Estimated by a model fitted to DFT

According to estimated r2SCAN, Nb hopping between interstitial positions in 3C-silicon carbide (F-43m) (singly positive) has a migration barrier of 1.75 eV.
At the ML-HSE06 level, a Re–Al defect pair (Re_Hf–Al_Hf) in hafnium dioxide (HfO2) (Pca2_1) shows a binding energy (positive if they attract) (Al_Hf(-1) + Re_Hf(+3) → Al_Hf–Re_Hf(+2)) of 0.91 eV.
At the ML-predicted HSE06 level, a Te–Cu defect pair (Te_O–Cu_Al) in alpha-aluminium oxide (R-3c) shows a binding energy (positive if they attract) (Cu_Al(+1) + Te_O(+4) → Cu_Al–Te_O(+5)) of 2.67 eV.